Compound	Space group	Functional	Remark	Result
FeRhAs4	No. 10	ML-r2SCAN meta-GGA	-	ρ(300 K) 49 μΩ-cm
cubic TaC(100) on cubic CaSe(100)	-	ML-r2SCAN+rVV10 with HSE06 band edges	this method failed a lab check	E_c − E_F at the interface 0.92 eV
Y2MgGeO6	No. 26	ML-HSE06 hybrid DFT	-	estimated band gap 5.11 eV
Hf2MoPt (101)	No. 123	ML-RPBE	-	adsorption energy of atomic nitrogen at the GGA-RPBE level -2.02 eV